Rough figures, taken from calculations and perturbed at random

| compound | space group | case | functional | remark | result |
|---|---|---|---|---|---|
| monoclinic HfO2 | P21/c | Al on Hf's site next to Nb on Hf's site | approximate HSE06 | - | (+/0) thermodynamic transition level above the valence band edge 0.29 eV |
| GaN | - | Li-C pair (Li<sub>Ga</sub>–C<sub>N</sub>) | approximate HSE06 | C_N–Li_Ga(+5) can rearrange into a lower defect; C_N–Li_Ga(+5) may not be converged; C_N–Li_Ga(+3) can rearrange into a lower defect; C_N–Li_Ga can rearrange into a lower defect | (5+/3+) thermodynamic transition level above the valence band edge -0.52 eV |